# ML estimates for possibly hypothetical materials (not first-principles results)

formula  space group  method  effective hole mass [m0]
AgGaV2O7  P-1  ML-r2SCAN+U  8.3
Bi6TeO12  R-3  ML-r2SCAN  2.16
MgMnTi(BO4)3  P2/m  ML-r2SCAN+U  5.1
NpCl3F  Fm-3c  ML-r2SCAN+rVV10  12.5
PaAsSe4  C2  ML-r2SCAN+rVV10  0.91
RbKW3O10  P-1  ML-r2SCAN  7.1
La4O5I2  P2_1  ML-r2SCAN  3.10
Na(NH3)2I  C2/c  ML-r2SCAN+rVV10  3.7